Properties predicted by machine learning for known or invented materials (not first-principles results):

We ran ML-r²SCAN on Cu3O18P2Ta4 (P2_1, No. 4) and found that its hole effective mass is 12.3 mₑ.
We ran ML-r²SCAN on amorphous Si86La14 oxynitride with 18% N (remark: a learned potential made the glass) and found that its estimated energy gap including band tails is 3.58 eV.
When Ge11Ti8 (Imm2, No. 44) is calculated with ML-r²SCAN, the bulk resistivity at room temperature is 70 μΩ cm.
When CoO4Pd2 (P4/mmm, No. 123) is calculated with ML-r²SCAN, the plasma frequency is 2.07 eV.